compound, symmetry, method, remark, estimated E_gap [eV]
B₄Ru₄Sm, I4₁/amd, ML-r²SCAN, 4f levels left out, 0.00
B₃Ti₂, Cmcm, ML-r²SCAN, -, 0.00